Machine-learning estimates for real and hypothetical materials:

crystal  functional  GB segregation free energy [eV]
Au(O) alloy at 600 K  ML-DFT (r2SCAN)  -0.37
Au(Pt) alloy at 750 K  ML-DFT (r2SCAN)  -0.06
Pd in Ta at 450 K  ML-DFT (r2SCAN)  -0.56
Si in Co at 400 K  ML-DFT (r2SCAN)  -0.31
Be in Rh at 550 K  ML-DFT (r2SCAN)  -0.60
W(Pd) alloy at 650 K  ML-DFT (r2SCAN)  -1.50
Pd(Au) alloy at 650 K  ML-DFT (r2SCAN)  -0.15
Rh(Y) alloy at 800 K  ML-DFT (r2SCAN)  -1.17
Sr solute in hcp Co at 700 K  ML-DFT (r2SCAN)  -1.85
W(Cl) alloy at 500 K  ML-DFT (r2SCAN)  -2.81
Co(As) alloy at 800 K  ML-DFT (r2SCAN)  -0.56
Ti(Mn) alloy at 650 K  ML-DFT (r2SCAN)  -0.17